Machine-learning estimates, not calculations

* ZnTiO₃(0001) with a NaRhO₂(101̄4) overlayer: ML-r2SCAN+rVV10 interfacial work of separation 1.06 J m⁻²
* Fd-3m ZrW2(100) on F-43m GaSb(100): ML-r2SCAN+rVV10 (remark: this method failed a lab check: work of separation) interfacial work of separation 3.23 J m⁻²
* BaHCl(001) with a β-Co(100) overlayer: ML-r2SCAN+rVV10 (remark: this method failed a lab check: work of separation) interfacial work of separation 0.44 J m⁻²
* Os(0001)–ReO₃(110) interface: ML-r2SCAN+rVV10 (remark: this method has passed no lab check, and failed one on pairs that react) interfacial work of separation 1.11 J m⁻²
* I4/mmm In(001) on Pnma PtSi(101): ML-r2SCAN+rVV10 interfacial work of separation 1.95 J m⁻²
* MoSi₂(101) with a Ru(0001) overlayer: ML-r2SCAN+rVV10 interfacial work of separation 4.53 J m⁻²
* CaIn₂P₂(0001) with a RbDyO₂(0001) overlayer: ML-r2SCAN+rVV10 interfacial work of separation 0.44 J m⁻²
* V₃Sn(110) with a Cu₃Al(001) overlayer: ML-r2SCAN+rVV10 interfacial work of separation 3.83 J m⁻²
* Cr₃C(011) with a TiAl(001) overlayer: ML-r2SCAN+rVV10 interfacial work of separation 5.28 J m⁻²
* TiAl(101) on LaScO3(100) (orthorhombic perovskite structure): ML-r2SCAN+rVV10 (remark: this method failed a lab check: a work of adhesion's change between two substrates) interfacial work of separation 1.78 J m⁻²
* PtIn₂(111) with a hexagonal Co(0001) overlayer: ML-r2SCAN+rVV10 interfacial work of separation 2.09 J m⁻²
* Mo₂GaC(0001) with a PdHg(101) overlayer: ML-r2SCAN+rVV10 interfacial work of separation 3.42 J m⁻²
* MoSe₂(0001) with a Cu₂MgSiS₄(010) overlayer: ML-r2SCAN+rVV10 interfacial work of separation 0.27 J m⁻²
* I4/mmm WSi2(110) on Pnnm InS(010): ML-r2SCAN+rVV10 (remark: this method failed a lab check: work of separation) interfacial work of separation 1.62 J m⁻²
* SiO₂(110) (I4̄2d) with a Nb₃Ge(100) overlayer: ML-r2SCAN+rVV10 (remark: this method failed a lab check: work of separation) interfacial work of separation 3.26 J m⁻²
* Ti₂InN(0001) with a TiC(100) overlayer: ML-r2SCAN+rVV10 interfacial work of separation 4.17 J m⁻²